* La7Mg4Pd3Au in C2/m, no. 12: ML-r2SCAN meta-GGA resistivity–mean free path product (ρλ) 25.2 ×10⁻¹⁶ Ω m²
* Cs10Cd3Sn5Hg2S20 in I-42m, at 300 K: ML-r2SCAN+rVV10 frequency at which the normalised accumulated lattice thermal conductivity reaches 50% 19.1 cm^-1